Values estimated by a neural network.

Calculations on Ag2GaAlO4 in P-3m1 with ML-r²SCAN, without spin-orbit coupling, over all directions yield a conduction-band effective mass of 0.4 m_0.